# Approximate values from a learned model (not calculations)

| crystal | symmetry | method | refractive index n (λ → ∞) |
|---|---|---|---|
| triclinic Sr3MgCd4SeBr14 | P-1, triclinic | ML-r2SCAN shifted to the HSE06 gap+SOC | 1.95 |
| tetragonal SbBi2CuO2Se2 | P-4m2, tetragonal | ML-r2SCAN shifted to the HSE06 gap+SOC | 4.21 |
| monoclinic AlNbO4 (aluminum niobate) | Pc, monoclinic | ML-r2SCAN shifted to the HSE06 gap | 2.05 |
| tetragonal cobalt manganese chromium sulfide Co4Mn3CrS8 | P-4, tetragonal | ML-r2SCAN shifted to the HSE06 gap | 2.83 |